Estimated by a model fitted to DFT

ZrO2, Fe substituting Zr and migrating via a Zr vacancy in the -5 charge state, tetragonal
functional: surrogate r2SCAN
migration barrier: 2.6 eV